A fitted model's guesses for known or invented materials (not simulated directly).

## orthorhombic In4 Rh6 Se25 Si3 Sn2 [Pbam]
ML-r2SCAN+rVV10 results
formation energy: -0.6 eV per atom

## ScZrTc2 [Fm-3m]
ML-r2SCAN results
plasma frequency: 7.1 eV

## amorphous 31.6Al₂O₃–49.6MgO–16.5Na₂O–2.3B₂O₃ (mol%)
ML-r2SCAN+rVV10 results
remark: a learned potential made the glass
formation energy: -2.9 eV/atom

## Ni2Al [Pnma], neutral Al vacancy, Al-rich
ML-r2SCAN results
formation energy: 3.0 eV

## In0.1875Ga0.8125As0.0625Sb0.9375/GaAs0.6875Sb0.3125 on AlP0.1875Sb0.8125(001)
ML-HSE06 + spin-orbit coupling results
remark: this method failed a lab check
hole barrier from the first layer into the second: 0.3 eV

## triclinic La36 Mo5 O72 W1 [P1̄], pair of La_Mo and Mo_La antisite defects, charge: 0
ML-r2SCAN+U results
energy to exchange two nearby atoms: 1.6 eV

## ScVO₄(100) covered by AlF₃(101̄4)
ML-r2SCAN+rVV10 results
remark: this method failed a lab check
work of separation: 1.5 J/m²

## triclinic F1 O4 Ra1 Tc1 [P1̄]
ML-r2SCAN results
electron effective mass: 8 electron masses

## rhombohedral B3 Na3 O9 Sc2 [R3̄c], (101̄4) face, from the bulk band edges
ML-HSE06 results
ionization energy: 6.2 eV

## amorphous Si33P21Se22Te24
ML-r2SCAN with HSE06's shift results
remark: a learned potential made the glass; this method failed a lab check
predicted Tauc gap: 1.4 eV

## rhombohedral Cu3 S8 Sn1 [R3̄]
ML-r2SCAN+rVV10 results
shear modulus: 39 GPa

## hexagonal N1 O7 Ti1 V1 [P6₃mc], Zr on the Ti site
ML-HSE06 results
remark: further charges may be stable
transition level above valence band (+1/0): 0.7 eV

## tetragonal Cd2 P4 Si1 Zr1 [I4̄], P vacancy
ML-HSE06 results
remark: further charges may be stable
transition level above valence band (0/-1): 1.3 eV

## amorphous SiO₂/HfO₂ with a mixed-oxide dipole layer (75% Ca, 25% Sc)
ML-r2SCAN results
remark: a learned potential made the glass; this method failed a lab check; the HfO2 is largely crystalline
threshold shift: -0.69 V

## post-perovskite CaPtO₃, (131) face
ML-r2SCAN+rVV10 results
surface energy: 1.9 J/m²

## monoclinic Ga1 Se5 Sn5 [C2/m]
ML-r2SCAN+rVV10 results
plasma frequency: 3.3 eV